Approximate values: calculated results with some random noise added.

With the approximate r²SCAN+rVV10 functional, the work of separation for the AlInP₂ (001) (P-4m2) [zincblende (100)]/YCuS₂ (100) (Pnma) interface works out to 0.49 J/m².
Evaluating the work of separation for I41/amd YSi2(001) on P4/mmm FePt(001) with approximate r²SCAN+rVV10 gives 4.8 J/m².
According to approximate r²SCAN+rVV10, the work of separation for the tantalum disilicide (10-10) (P6₄22)/copper tantalum selenide (110) (P-43m) interface (remark: this method failed a lab check: work of separation) equals 1.5 J/m².
Within approximate r²SCAN+rVV10, the work of separation for the Zr₅Ge₃ (10-10) (P6₃/mcm)/yttrium tantalate (001) (P2/c) interface (remark: this method failed a lab check: work of separation) comes to 2.15 J/m².
System: P6/mmm YSi2(10-11) on P6/mmm ThNi2(10-11); functional: approximate r²SCAN+rVV10; work of separation: about 2.9 J/m².
Within the approximate r²SCAN+rVV10 approximation, the work of separation for the tin telluride (100) (Fm-3m)/germanium monosulfide (100) (Pnma) interface takes the value about 0.47 J/m².
The work of separation that approximate r²SCAN+rVV10 assigns to the iridium oxide (110) (P4₂/mnm)/Ag₂BaSnS₄ (001) (I222) interface (remark: this method failed a lab check: work of separation) is about 1.5 J/m².
The value we adopt for the approximate r²SCAN+rVV10 work of separation of P63mc ZnO(0001)A on Fm-3m CeO2(111) is 1.32 J/m².
The table lists the approximate r²SCAN+rVV10 work of separation for the KNdS₂ (0001) (R-3m)/Ca₂ZnN₂ (001) (I4/mmm) interface as about 0.00 J/m².
The value we adopt for the approximate r²SCAN+rVV10 work of separation of the beryllium oxide (10-10) (P6₃mc)/germanium monosulfide (100) (Pnma) interface is about 0.55 J/m².
With the approximate r²SCAN+rVV10 functional, the work of separation for the iridium (100) (Fm-3m)/zirconium digermanide (010) (Cmcm) interface works out to 5.5 J/m².
The work of separation that approximate r²SCAN+rVV10 assigns to P63/mmc CuS(0001) on Pm-3m LaPd3(111) is 2.06 J/m².
For W-terminated tungsten carbide (0001) with a calcium (111) overlayer, approximate r²SCAN+rVV10 gives the work of separation as about 2.59 J/m².
Result for the boron phosphide (110) (F-43m)/BaAgSb (10-10) (P6₃/mmc) interface, approximate r²SCAN+rVV10 level, work of separation: about 1.08 J/m².
Result for polar orthorhombic hafnia-structured hafnium oxide (110) with a CuAu (101) overlayer (remark: this method failed a lab check: a work of adhesion's change between two substrates), approximate r²SCAN+rVV10 level, work of separation: about 0.69 J/m².
The approximate r²SCAN+rVV10 functional places the work of separation for P21/c Pt5Se4(001) on Pnma SrSnO3(001) (remark: this method failed a lab check: work of separation) at about 0.56 J/m².
For the Zr₃AlN (001) (Cmcm)/titanium disilicide (111) (Fddd) interface, the work of separation at the approximate r²SCAN+rVV10 level of theory is 2.87 J/m².
